1. Ga2Co(SO4)2(TeO3)2 [P-1], at 300 K: ML-r²SCAN+U isotopically pure lattice thermal conductivity 2.25 W/(m K)
2. tetragonal BaLaCrO$_4$ [I4mm, #107], temperature: 300 K: ML-r²SCAN+U isotopically pure lattice thermal conductivity 5.2 W/(m K)